At the ML-r2SCAN level, Bi3W on amorphous ZrO2 (remark: a learned potential made the glass; this method failed a lab check) shows an EWF of 4.3 eV.

At the ML-r2SCAN level, crystalline HfNbC₂ on Al₂O₃ (remark: a learned potential made the glass; this method failed a lab check) shows an EWF of 3.9 eV.

According to ML-r2SCAN, InV on Al₂O₃ (remark: a learned potential made the glass; this method failed a lab check) has an EWF of 4.1 eV.

At the ML-r2SCAN level, crystalline W₃MoC₄ on Al₂O₃, with 7 interfacial O atoms per nm² (remark: a learned potential made the glass; this method failed a lab check) shows an EWF of 4.9 eV.

According to ML-r2SCAN, IrNi on ZrO₂, with 2 interfacial O atoms per nm² (remark: a learned potential made the glass; this method failed a lab check) has an EWF of 4.9 eV.

According to ML-r2SCAN, Ag₃Hf on HfO₂ (remark: a learned potential made the glass; this method failed a lab check) has an EWF of 3.7 eV.

At the ML-r2SCAN level, AuMn on HfSiO₄ (remark: a learned potential made the glass; this method failed a lab check) shows an EWF of 4.7 eV.

According to ML-r2SCAN, crystalline WZr on amorphous Al2O3 (remark: a learned potential made the glass; this method failed a lab check) has an EWF of 3.8 eV.

According to ML-r2SCAN, crystalline ReZr on ZrO₂ (remark: a learned potential made the glass; this method failed a lab check) has an EWF of 3.6 eV.

According to ML-r2SCAN, TiAu on ZrO₂ (remark: a learned potential made the glass; this method failed a lab check) has an EWF of 3.9 eV.

According to ML-r2SCAN, Lu₃Fe on SiO₂ (remark: a learned potential made the glass; this method failed a lab check) has an EWF of 3.3 eV.

At the ML-r2SCAN level, Lu3Ni on amorphous ZrO2 with 7 O/nm² between them (remark: a learned potential made the glass; this method failed a lab check) shows an EWF of 3.5 eV.

According to ML-r2SCAN, AuMg on amorphous Al2O3 (remark: a learned potential made the glass; this method failed a lab check) has an EWF of 3.6 eV.

According to ML-r2SCAN, Sn₃Pt on HfO₂, with 7 interfacial O atoms per nm² (remark: a learned potential made the glass; this method failed a lab check) has an EWF of 4.9 eV.

At the ML-r2SCAN level, largely disordered PbTi on amorphous ZrO2 (remark: a learned potential made the glass; this method failed a lab check) shows an EWF of 3.7 eV.

At the ML-r2SCAN level, Y3Pt on amorphous Al2O3 with 7 O/nm² between them (remark: a learned potential made the glass; this method failed a lab check) shows an EWF of 3.2 eV.

At the ML-r2SCAN level, MoZr on amorphous SiO2 (remark: a learned potential made the glass; this method failed a lab check) shows an EWF of 3.7 eV.

At the ML-r2SCAN level, crystalline MoTiN₂ on ZrO₂, with 4.5 interfacial O atoms per nm² (remark: a learned potential made the glass; this method failed a lab check) shows an EWF of 5.0 eV.

According to ML-r2SCAN, crystalline ZrC on Al₂O₃, with 2 interfacial O atoms per nm² (remark: a learned potential made the glass; this method failed a lab check) has an EWF of 3.5 eV.

According to ML-r2SCAN, IrNb on amorphous SiO2 (remark: a learned potential made the glass; this method failed a lab check) has an EWF of 4.0 eV.

According to ML-r2SCAN, Nb₃Pt on HfO₂, with 4.5 interfacial O atoms per nm² (remark: a learned potential made the glass; this method failed a lab check) has an EWF of 4.1 eV.

At the ML-r2SCAN level, crystalline RuW on HfO₂, with 2 interfacial O atoms per nm² (remark: a learned potential made the glass; this method failed a lab check) shows an EWF of 4.4 eV.

At the ML-r2SCAN level, crystalline Ni₃Pt on HfSiO₄, with 7 interfacial O atoms per nm² (remark: a learned potential made the glass; this method failed a lab check) shows an EWF of 6.3 eV.

According to ML-r2SCAN, largely disordered Ru₃Re on Al₂O₃ (remark: a learned potential made the glass; this method failed a lab check) has an EWF of 4.6 eV.